formula & symmetry & theory & result \\
\hline
AlCo5 & Cmmm & ML-DFT (r2SCAN) & transport spin polarisation 69 % \\
orthorhombic MgAs$_{2}$S$_{4}$ & Pnma & ML-hybrid DFT (HSE06) & volume per atom 22.1 Å^3/atom \\
orthorhombic Nb$_{2}$ZnCuGe & P222 & ML-DFT (r2SCAN) & hyperbolic window width 0.000 eV \\
orthorhombic HCoO & Pmma & ML-DFT (r2SCAN) & ρ$_{calc}$ 5.45 g/cm³ \\
Zr7Ta2Ge3C2 & R-3m & ML-DFT (r2SCAN) & total density of states (TDOS) at E$_{F}$ 0.548 per eV per atom \\
Ba2ZnBiSb & Cmc21 & ML-r²SCAN+rVV10 & stiffness coefficient c$_{66}$ 24.8 GPa \\
monoclinic Ga$_{2}$O$_{3}$(100)/monoclinic As$_{2}$Se$_{3}$(010) & - & ML-r²SCAN+rVV10 & dipole-induced potential shift at the interface 0.30 eV \\
triclinic Sr$_{16}$Mn$_{15}$TeO$_{48}$ & P1 & ML-r²SCANh & volume per atom 11.8 Å^3/atom \\